These calculated values have been blurred a little, so none is exact

α-Al2O3, complex of a vacancy left by a missing Al atom and N on the O sublattice at nearest-neighbour separation / approximate HSE06 (remark: N_O–v_Al can rearrange into a lower defect) / ε(-1/-3) above the valence band maximum 2.89 eV
HfO2 in Pca21, nearest-neighbour pair of the C-on-O substitution and C substituting for O / approximate HSE06 (remark: a level of C_O–C_O may be missing) / (+2/+1) level measured from the valence band maximum 2.97 eV
4H-silicon carbide, pair made of a Sc-for-Si substitution and a vanadium-for-Si substitution / approximate HSE06 / E(1-/0) - E_VBM 1.67 eV